Surrogate-model predictions

According to ML-r2SCAN+rVV10, C-type Pr2O3(100)/SiO2(001) [I-42d] has a W_sep of 2.28 J/m2.

At the ML-r2SCAN+rVV10 level, hexagonal Zn(0001)/orthorhombic W2C(111) shows a W_sep of 3.06 J/m2.

According to ML-r2SCAN+rVV10, B2 HoRh(100)/orthorhombic TiSi(210) has a W_sep of 3.82 J/m2.

At the ML-r2SCAN+rVV10 level, Pmmn Cu3Al(100) on Pnma ScAlO3(110) (remark: this method failed a lab check: work of separation) shows a W_sep of 1.27 J/m2.